Machine-learning estimates, not calculations

{"formula": "HfO2", "sg": "Pca21, No. 29", "case": "defect pair of titanium on the hafnium site and tantalum on the hafnium site", "xc": "surrogate HSE06", "E_bind for Ta_Hf[0] + Ti_Hf[1-] ⇌ (Ta_Hf–Ti_Hf)[1-] (> 0 is attractive) [eV]": 0.16}
{"formula": "wurtzite AlN", "sg": "P63mc, No. 186", "case": "defect pair of a sodium interstitial and silver on the aluminum site", "xc": "estimated HSE06", "E_bind for Ag_Al[2-] + Na_i[1+] ⇌ (Ag_Al–Na_i)[1-] (> 0 is attractive) [eV]": 1.6}
{"formula": "α-Al2O3", "case": "defect pair of silicon on the oxygen site and germanium on the aluminum site", "xc": "surrogate HSE06", "E_bind for Ge_Al[1+] + Si_O[2-] ⇌ (Ge_Al–Si_O)[1-] (> 0 is attractive) [eV]": 3.02}
{"formula": "anatase TiO2", "sg": "I41/amd", "case": "Zr on Ti's site next to interstitial Cl", "xc": "ML-predicted HSE06", "remark": "shallow levels aren't counted", "(1+/0) CTL below the CBM [eV]": 0.95}